Predictions of a model fitted to DFT for real and hypothetical materials (not simulated directly).

KPdPS4 (space group I4/mcm)
functional: ML-r2SCAN+rVV10 shifted to the HSE06 gap
589 nm refractive index: 2.23